Surrogate-model predictions

At the ML-estimated DFT-HSE06 level, Ti on C's site next to interstitial O in C (Fd-3m) shows an association energy (Ti<sub>C</sub><sup>0</sup> + O<sub>i</sub><sup>0</sup> ⇌ (Ti<sub>C</sub>-O<sub>i</sub>)<sup>0</sup>, isolated defects minus complex) of 1.56 eV.